# Learned estimates of DFT results for materials that may not exist (not first-principles results)

Calculations on LuInZn5O8 (P2/m, #10) with ML-r²SCAN yield a volume of 13 Å³/atom. Calculations on TiLuCuSb4 (Imma, #74) with ML-r²SCAN yield a widest phonon gap of 9 cm-1. Calculations on a film of Mo3Te4(10-11) on TaNi2(110) with ML-r²SCAN+rVV10 yield a contact potential of 0.2 eV. With ML-r²SCAN+U, we obtain for Na3MoP2O8 (P-1, #2) a density of 3.5 g/cm³.